{"compound": "Cu (110)/Lu₂O₃ (110)", "method": "ML-r²SCAN+rVV10", "remark": "this method failed a lab check", "interfacial work of separation [J m⁻²]": 1.61}
{"compound": "Rb₂Te (111)/InGaZnO₄ (112̄0)", "method": "ML-r²SCAN+rVV10", "remark": "this method failed a lab check", "interfacial work of separation [J m⁻²]": 0.64}
{"compound": "LiO (101̄0)/CuInSe₂ (110)", "method": "ML-r²SCAN+rVV10", "remark": "this method failed a lab check", "interfacial work of separation [J m⁻²]": 0.29}
{"compound": "Tm₂O₂S (0001)/Nb₃N₅ (001) (Cmcm)", "method": "ML-r²SCAN+rVV10", "remark": "this method failed a lab check", "interfacial work of separation [J m⁻²]": 1.60}